## AgCa2O6Os (01-12) [R3, rhombohedral]
ML-r²SCAN results
specific surface energy: 0.72 J/m2

## O15Rb2Sn7 [C2/m, monoclinic]
ML-r²SCAN results
ΔH_f: -1.83 eV per atom

## Zr (zirconium) [Im-3m, cubic], Mo as a dilute alloying solute
ML-r²SCAN results
solution energy E_sol (elemental solute reference): 0.86 eV

## Ag3Sn/GaN(000-1)
ML-r²SCAN with HSE06 band edges results
remark: this method failed a lab check
φ_Bn: 1.96 eV

## amorphous Al48Ti39Zr13 oxide
ML-r²SCAN with HSE06's shift results
remark: a learned potential made the glass; this method failed a lab check
predicted optical band gap (Tauc): 4.27 eV

## CsGaHf2O6 [P21/m]
ML-HSE results
predicted band gap: 5.61 eV

## Pd5SeZn [P4/mmm, tetragonal]
ML-r²SCAN results
compression modulus: 154 GPa

## V3PH24C8O6 [C2/c, monoclinic]
ML-r²SCAN+U results
remark: without LO-TO splitting
ω_max(Γ): 3154 cm^-1

## NiO6SiW (118) [I4_1/amd, tetragonal]
ML-r²SCAN+U+rVV10 results
specific surface energy: 1.30 J/m2

## CaGaInO4 [Pnma, orthorhombic]
ML-r²SCAN, quasi-harmonic to first order results
r2SCAN-calculated average linear thermal expansivity at T = 300 K: 7.3 10⁻⁶/K

## CsLuP2O7 [P21/c], (010) surface
an ML model of the study of adsorption in HSE06+D4 (starting from r²SCAN's structures) results
adsorption energy E_ads of NH3 calculated using HSE06 with the D4 dispersion correction: -1.04 eV

## CuMn4O8 [C2/m, monoclinic]
ML-r²SCAN+U results
hole effective mass m_p*: 2.18 mₑ

## junction between K0.5Na0.5Ta0.5Sb0.5O3 and AgTaO3, coherently strained to (001)-oriented YLuO3
an ML model of a dielectric-dependent hybrid + SOC results
remark: this method failed a lab check
conduction band offset ΔE_c (positive if lower in the first layer): -0.62 eV

## junction between YSc0.25In0.75O3 and PbZrO3, coherently strained to (001)-oriented LaSc0.75In0.25O3
an ML model of a dielectric-dependent hybrid + SOC results
remark: this method failed a lab check
valence band offset ΔE_v (positive if lower in the second layer): -0.75 eV

## NiRu [Pmma, orthorhombic]
ML-r²SCAN results
average linear thermal expansivity at T = 300 K: 9.2 10⁻⁶/K

## interface between Ru3Sn and a-ZrO2
ML-r²SCAN results
remark: a learned potential made the glass; this method failed a lab check
effective workfunction Φ_eff: 4.38 eV